Machine-learning estimates, not calculations

ML-r²SCAN+rVV10 run on Nb5N6(10-10)/Nb3Ge(100) stack finished: ideal work of separation = 4.6 J m⁻²
ML-r²SCAN+rVV10 run on NbIr3(100)/Sb(0001) stack finished: ideal work of separation = 2.8 J m⁻²
ML-r²SCAN+rVV10 run on PdSe2(001)/BaNb2O6(001) stack finished: ideal work of separation = 0.3 J m⁻²
ML-r²SCAN+rVV10 run on Pm-3m Sr3SnO(100) on P21/c TaON(100) (remark: this method failed a lab check: work of separation) finished: ideal work of separation = 2.3 J m⁻²